Source of all values: a machine-learned model estimating the named method's output, not calculations or measurements. Some random noise has been added.

Here the neutral-pair binding energy (positive when the pair is more stable than its separate neutral parts) for the first-neighbour pair formed by the W_Zr substitutional defect and the Sr-on-Zr substitution in monoclinic ZrO2 is given by ML-estimated HSE06 as 2.1 eV.
Within ML-estimated HSE06, the neutral complex binding energy for Sb on the O sublattice with Ga substituting for Sn as its nearest neighbour in rutile SnO2 comes to 2.3 eV.
The ML-estimated r2SCAN number for the bulk-to-interface segregation energy of an extra Nb atom between lattice sites located at the Ge(111)/ScGe boundary (remark: an idealized interface) is -2.31 eV.
Next is the nearest-neighbour pair of a single Pd interstitial and Nb at an interstitial site in SiGe, ordered as zinc blende (the real alloy is random), where ML-estimated HSE06 puts the binding energy (cost of moving the two defects far apart, all species neutral) at 1.0 eV.
Here the relaxed separation work for Ni(111) deposited over Cl at a coverage of 0.45 ML on rutile-type RuO2(100) (remark: this method has passed no lab check, and failed one on pairs that react) is given by ML-estimated r2SCAN+rVV10 as 0.4 J/m².
Property: best-site segregation energy (interface minus semiconductor interior); system: interstitial Hf sitting between the Ni3Ge (Cu3Au type) film and the Si(110) surface (remark: an idealized interface); ML-estimated r2SCAN value: -3.8 eV.
For the interfacial dopant segregation energy for Se occupying one Ge site at the buried interface of amorphous TiO2-covered Ge(001) (remark: an idealized interface; a learned potential made the glass), the ML-estimated r2SCAN value is -1.5 eV.
